Values estimated by a neural network for possibly hypothetical materials:

ML-r2SCAN with HSE06 band edges run on β-silicon triboride, point defect Al(Si), under the most favorable growth conditions for the defect (remark: further charges may be stable) finished: defect formation energy at mid-gap = 1.2 eV
an ML model of the study of a defect (r2SCAN, against HSE06's band edges) run on MgSiAs2 (magnesium silicon arsenide) [I-42d], point defect N(i) (remark: further charges may be stable) finished: defect formation enthalpy at mid-gap EF under the growth conditions most favourable to the defect = 3.1 eV
ML-r2SCAN+rVV10 with HSE06 band edges run on Ca8Sb6Sr [R-3], point defect v(Sb), under the most favorable growth conditions for the defect (remark: further charges may be stable) finished: defect formation energy at mid-gap = 1.2 eV
ML-r2SCAN with HSE06 band edges run on BaO9PtSi3 [P-6c2], point defect v(Si), under the most favorable growth conditions for the defect (remark: further charges may be stable) finished: defect formation energy at mid-gap = 5.3 eV
an ML model of the study of a defect (r2SCAN, against HSE06's band edges) run on LiBa3SnTe4I3 [P63], Sb on Te's site (remark: further charges may be stable) finished: defect formation enthalpy at mid-gap EF under the growth conditions most favourable to the defect = 1.8 eV
ML-r2SCAN+rVV10 with HSE06 band edges run on CsSe3Te [P21/c], point defect Cu(Se), under the most favorable growth conditions for the defect (remark: further charges may be stable) finished: defect formation energy at mid-gap = 1.0 eV
ML-r2SCAN with HSE06 band edges run on Cu2ZnSiTeS3 [Cm], Li on Zn's site, in the growth that favours it most (remark: further charges may be stable) finished: defect formation energy at mid-gap = -0.3 eV
ML-r2SCAN with HSE06 band edges run on ferroelectric orthorhombic hafnia, point defect Mn(Hf), under the most favorable growth conditions for the defect (remark: further charges may be stable) finished: defect formation energy at mid-gap = 0.6 eV
an ML model of the study of a defect (r2SCAN, against HSE06's band edges) run on MgN2Ti [Pna21], point defect In(Ti) (remark: further charges may be stable) finished: defect formation enthalpy at mid-gap EF under the growth conditions most favourable to the defect = 1.5 eV
ML-r2SCAN with HSE06 band edges run on SrTeO3 [P21/m], N on Te's site, in the growth that favours it most (remark: further charges may be stable) finished: defect formation energy at mid-gap = 3.4 eV
ML-r2SCAN with HSE06 band edges run on BeMgP4Sn2 [I-4], point defect Cu(Mg), under the most favorable growth conditions for the defect (remark: further charges may be stable) finished: defect formation energy at mid-gap = 0.5 eV
ML-r2SCAN with HSE06 band edges run on Cu2ScGaS4 [I-4], Ge on Ga's site, in the growth that favours it most (remark: further charges may be stable) finished: defect formation energy at mid-gap = 0.7 eV